Rough figures, taken from calculations and perturbed at random

* monoclinic hafnium dioxide (space group P2$_1$/c, no. 14), migration of the tin interstitial, net charge 0: approximate DFT-r2SCAN migration barrier (along [1 0 1]) 2.03 eV
* 2H-tungsten(IV) selenide, phosphorus–phosphorus complex (P$_{Se}$–P$_{Se}$): approximate DFT-HSE06 (remark: P_Se–P_Se(0) has its parts in two layers) binding energy (positive if they attract) (between neutral defects) -0.14 eV